These calculated values have been blurred a little, so none is exact

monoclinic HfO2, nearest-neighbor pair of a H_i interstitial and Si on the Hf site / approximate HSE06 / binding energy (positive if they attract) (Fermi level at mid-gap) 1.06 eV
β-Ga2O3, Ca occupying one Ga site and C at a site normally held by O side by side / approximate HSE06 / pair binding energy at total charge -2 -0.87 eV
wurtzite GaN (P63mc), Zn replacing a Ga atom paired with a Ga vacancy / approximate HSE06 (remark: Zn_Ga–v_Ga(0) can rearrange into a lower defect; the host may rearrange around Zn_Ga–v_Ga(0); Zn_Ga–v_Ga can rearrange into a lower defect) / binding energy (positive if they attract) (between neutral defects) 0.52 eV
Hf0.5Zr0.5O2 in hafnia's polar orthorhombic form, with Hf and Zr in alternate (001) planes, Mg on Hf's site next to Mg on Hf's site / approximate HSE06 (remark: the host may rearrange around Mg_Hf–Mg_Hf(-2)) / association energy for Mg_Hf(-1) + Mg_Hf(-1) → Mg_Hf–Mg_Hf(-2) 1.25 eV
4H-SiC (P6₃mc, hexagonal), vanadium-on-Si substitution paired with F in an interstitial position / approximate hybrid DFT (HSE06) / binding energy (positive if they attract) (Fermi level at mid-gap) 0.24 eV
baddeleyite (ZrO2), substitutional La on the Zr sublattice paired with Sc in place of one Zr atom / approximate HSE06 (remark: the host may rearrange around La_Zr–Sc_Zr(0)) / neutral complex dissociation energy 1.5 eV
α-Al2O3, Ge at a site normally held by Al with C occupying one O site as its nearest neighbour / approximate HSE06 (remark: C_O–Ge_Al(+3) has rearranged away from the named sites) / energy gain upon C_O(+2) + Ge_Al(+1) → C_O–Ge_Al(+3) 0.23 eV
rutile SnO2, nearest-neighbor pair of an extra, interstitial H atom and In replacing a Sn atom / approximate HSE06 / +1/0 level below the conduction band minimum 2.39 eV
Rh (Fm-3m), platinum migration by the vacancy mechanism, fcc, on Rh's site, paired with a vacancy of Rh / approximate r2SCAN / activation energy for migration (in all three dimensions) 1.79 eV
hexagonal La2O3, mobile interstitial In [+3] / approximate r2SCAN (remark: The lowest form's or the saddle's largest moves, in the smaller cell and then in HSE06, add up to over 0.8 Å, so HSE06's value is less sure) / long-range migration barrier (within the (0 0 1) plane) 1.21 eV
diamond cubic Si (Fd-3m), nearest-neighbour pair of a single Ni interstitial and B on the Si sublattice / approximate HSE06 / ε(0/-1) referenced to the valence band edge 0.75 eV
germanium, nearest-neighbor pair of a S_Ge substitution and In at a Ge site / approximate HSE06 / ε(+1/0) above the valence band maximum 0.37 eV
bixbyite In2O3, Al occupying one In site paired with one Si atom in place of a host In atom at nearest-neighbour distance / approximate HSE06 (remark: the host may rearrange around Al_In–Si_In(+3)) / ε(+3/+2) above the valence band maximum 0.04 eV
In0.5Ga0.5As, with In and Ga in alternate (001) planes (the real alloy is mostly random), Si on In's site next to interstitial H / approximate HSE06 / energy gain upon Si_In(+1) + H_i(+1) → Si_In–H_i(+2) 0.22 eV
low quartz (SiO2), substitutional gallium on the silicon sublattice next to zirconium on the silicon site / approximate HSE06 / pair binding energy (Ga_Si(-1) + Zr_Si(0) → Ga_Si–Zr_Si(-1)) -0.09 eV